# Values estimated by a neural network for real and hypothetical materials (not first-principles results)

When Zn4CrPd3 (R3m) is calculated with ML-r²SCAN, the ΔHf is -0.39 eV/atom.
We ran ML-r2SCAN+rVV10 on AlHgCsSe3 (P21/c) and found that its ΔHf is -0.98 eV/atom.
We ran ML-PBE0 on KYbP2O7 (P21/c) and found that its ΔHf is -2.75 eV/atom.
We ran ML-r²SCAN on Cu2Al4Sc4MgN4 (R-3m) and found that its ΔHf is -1.16 eV/atom.